ZnGeO3 (space group R-3), Ag at an interstitial site (Ag(i)), in the growth that favours it most by ML-r2SCAN with HSE06 band edges (remark: further charges may be stable) -> formation energy with Fermi level in mid gap 3.91 eV
Mg36La2O39 (space group P-4m2), La-site Zr (ZrLa), in the growth that favours it most by ML-r2SCAN with HSE06 band edges (remark: further charges may be stable) -> formation energy with Fermi level in mid gap -0.70 eV
S2MgSiTeSe3 (space group Cm), Al on Si's site by an ML model of the study of a defect (r2SCAN, against HSE06's band edges) (remark: further charges may be stable) -> defect's formation energy in mid-gap, under the growth that favours it 0.16 eV
wurtz-kesterite SnCdAg2S4, H at an interstitial site (H(i)), in the growth that favours it most by ML-r2SCAN+rVV10 with HSE06 band edges (remark: further charges may be stable) -> formation energy with Fermi level in mid gap 1.00 eV
InAcO3 (space group P63cm), H at an interstitial site (H(i)) by an ML model of the study of a defect (r2SCAN, against HSE06's band edges) (remark: further charges may be stable) -> defect's formation energy in mid-gap, under the growth that favours it -0.10 eV
MoSe2 (space group R3m), Mo-site As (AsMo), in the growth that favours it most by ML-r2SCAN+rVV10 with HSE06 band edges (remark: further charges may be stable) -> formation energy with Fermi level in mid gap 2.53 eV
CrBa2S4 (space group Pnma), Ba-site Dy (DyBa), in the growth that favours it most by ML-r2SCAN with HSE06 band edges (remark: further charges may be stable) -> formation energy with Fermi level in mid gap 1.17 eV
Pb2NbO8Se2Br (space group P21), Pb antisite on the Nb site (PbNb), in the growth that favours it most by ML-r2SCAN with HSE06 band edges (remark: further charges may be stable) -> formation energy with Fermi level in mid gap 1.77 eV
GaSc2O4 (space group C2/m), Sc-site Ca (CaSc), in the growth that favours it most by ML-r2SCAN with HSE06 band edges (remark: further charges may be stable) -> formation energy with Fermi level in mid gap 0.53 eV
Si2ON2 (space group Cmc21), Na at an interstitial site (Na(i)) by an ML model of the study of a defect (r2SCAN, against HSE06's band edges, with one trapped carrier's self-interaction removed) (remark: further charges may be stable) -> defect's formation energy in mid-gap, under the growth that favours it 0.40 eV
PdMgLa2O6 (space group P21/c), La-site Eu (EuLa) by an ML model of the study of a defect (r2SCAN, against HSE06's band edges, with one trapped carrier's self-interaction removed) (remark: further charges may be stable) -> defect's formation energy in mid-gap, under the growth that favours it 0.25 eV
WSr3O6 (space group P21/c), Sr-site La (LaSr), in the growth that favours it most by ML-r2SCAN with HSE06 band edges (remark: further charges may be stable) -> formation energy with Fermi level in mid gap -1.39 eV
Zn3TeSe2 (space group Cc), Zn vacancy (VZn), in the growth that favours it most by ML-r2SCAN+rVV10 with HSE06 band edges (remark: further charges may be stable) -> formation energy with Fermi level in mid gap 1.10 eV
Er3ONTe2 (space group C2/m), N vacancy (VN), in the growth that favours it most by ML-r2SCAN with HSE06 band edges (remark: further charges may be stable) -> formation energy with Fermi level in mid gap 0.14 eV
ferroelectric orthorhombic ZrO2, O-site F (FO), in the growth that favours it most by ML-r2SCAN with HSE06 band edges (remark: further charges may be stable) -> formation energy with Fermi level in mid gap -1.55 eV
GaInF6 (space group R-3), Zn on In's site, in the growth that favours it most by ML-r2SCAN with HSE06 band edges (remark: further charges may be stable) -> formation energy with Fermi level in mid gap 0.35 eV
Mg3V2O8 (space group R-3m), O vacancy (Vac(O)), in the growth that favours it most by ML-r2SCAN with HSE06 band edges (remark: further charges may be stable) -> formation energy with Fermi level in mid gap 1.84 eV
In4CdP4Se (space group R3m), P-site Mo (MoP), in the growth that favours it most by ML-r2SCAN+rVV10 with HSE06 band edges (remark: further charges may be stable) -> formation energy with Fermi level in mid gap 3.13 eV
V2Ba2O7 (space group C2/m), Ba-site La (La(Ba)), in the growth that favours it most by ML-r2SCAN with HSE06 band edges (remark: further charges may be stable) -> formation energy with Fermi level in mid gap -0.63 eV
Sc2GeSe4 (space group Fd-3m), Se-site N (NSe), in the growth that favours it most by ML-r2SCAN+rVV10 with HSE06 band edges (remark: further charges may be stable) -> formation energy with Fermi level in mid gap 1.13 eV
K2Zn(H2P2O7)2·2H2O (space group P-1), Zn self-interstitial (Zn(i)), in the growth that favours it most by ML-r2SCAN with HSE06 band edges (remark: further charges may be stable) -> formation energy with Fermi level in mid gap 3.57 eV
P3O7 (space group Cc), Au on O's site, in the growth that favours it most by ML-r2SCAN with HSE06 band edges (remark: further charges may be stable) -> formation energy with Fermi level in mid gap 2.30 eV
CaCu3O4 (space group Pmn21), Ca vacancy (VCa), in the growth that favours it most by ML-r2SCAN with HSE06 band edges (remark: further charges may be stable) -> formation energy with Fermi level in mid gap 1.63 eV
V2CdO6 (space group C2/m), vanadium-site Ti (Ti(V)), in the growth that favours it most by ML-r2SCAN with HSE06 band edges (remark: further charges may be stable) -> formation energy with Fermi level in mid gap 1.48 eV
Zn2GeTe4 (space group Pnma), Zn-site Na (NaZn) by an ML model of the study of a defect (r2SCAN, against HSE06's band edges, with one trapped carrier's self-interaction removed) (remark: further charges may be stable) -> defect's formation energy in mid-gap, under the growth that favours it 0.54 eV
NaScO2 (space group C2/c), Sc on Na's site, in the growth that favours it most by ML-r2SCAN with HSE06 band edges (remark: further charges may be stable) -> formation energy with Fermi level in mid gap -1.74 eV
In2BaSe2 (space group R-3m), Se self-interstitial (Se(i)), in the growth that favours it most by ML-r2SCAN+rVV10 with HSE06 band edges (remark: further charges may be stable) -> formation energy with Fermi level in mid gap 1.12 eV
AlZnPS (space group R3m), Zn-site Li (LiZn) by an ML model of the study of a defect (r2SCAN, against HSE06's band edges, with one trapped carrier's self-interaction removed) (remark: further charges may be stable) -> defect's formation energy in mid-gap, under the growth that favours it 0.45 eV
AcKGe (space group Pnma), Ge-site N (NGe), in the growth that favours it most by ML-r2SCAN with HSE06 band edges (remark: further charges may be stable) -> formation energy with Fermi level in mid gap 1.07 eV
rhombohedral double perovskite BiBa2SbO6, Ba-site Y (YBa), in the growth that favours it most by ML-r2SCAN with HSE06 band edges (remark: further charges may be stable) -> formation energy with Fermi level in mid gap 1.58 eV
Bi6TeO12 (space group R-3), H at an interstitial site (H(i)), in the growth that favours it most by ML-r2SCAN+rVV10 with HSE06 band edges (remark: further charges may be stable) -> formation energy with Fermi level in mid gap 0.45 eV
NiSi64 (space group R-3m), Si-site Mo (MoSi) by an ML model of the study of a defect (r2SCAN, against HSE06's band edges) (remark: further charges may be stable) -> defect's formation energy in mid-gap, under the growth that favours it 3.62 eV